Values estimated by a neural network (not calculations).

With ML-r2SCAN, we obtain for a (1 1 0)-oriented surface of rock-salt sodium hydride a filled surface states above valence top of 0.345 eV.
With ML-r2SCAN, we obtain for a (2-1-12)-oriented surface of PbZn2F6 (P-31m) a filled surface states above valence top of 0.152 eV.